compound  space group  theory  elastic modulus c12 [GPa]
CaSn3O10  #2  ML-r2SCAN+U+rVV10  68
Ti4C2PS  #187  ML-DFT-r2SCAN  103
Co2Pd2AsGa  #99  ML-DFT-r2SCAN  133
La4AsPSe2  #10  ML-r2SCAN+rVV10  39
Fe3V2P6O24S  #1  ML-r2SCAN+U  98
TaNiB4  #71  ML-DFT-r2SCAN  172
SnNbS4  #1  ML-DFT-r2SCAN  22
CaTi2B2  #70  ML-DFT-r2SCAN  52
La2PdGa8  #9  ML-DFT-r2SCAN  48
Ti13V3Si9Ge3  P3  ML-DFT-r2SCAN  95
LaNiZn2Mg  #44  ML-DFT-r2SCAN  53
La2Pt6GeB  #107  ML-DFT-r2SCAN  117
Sr8SiAl2  C2/m  ML-DFT-r2SCAN  12
Ag2TeSe2S  Cc  ML-r2SCAN+rVV10 and r2SCAN  24
Ba3SrGeN4  Pmmn  ML-DFT-r2SCAN  41
NiAuSb2  P-3m1  ML-DFT-r2SCAN  85
Hf3Ga2Ru2Pt5  #55  ML-DFT-r2SCAN  170
Mg3Au2Ga  P4/mmm  ML-DFT-r2SCAN  69
Na2AsSe4  #121  ML-DFT-r2SCAN  12
K3Ir7P2  #65  ML-DFT-r2SCAN  65
ScAg6Zn5  #65  ML-DFT-r2SCAN  56
NiRhY  #40  ML-DFT-r2SCAN  110
V6Ga5Sn4Rh15  P-4m2  ML-DFT-r2SCAN  125
AlIn3Fe14Co7Cu3  #139  ML-DFT-r2SCAN  98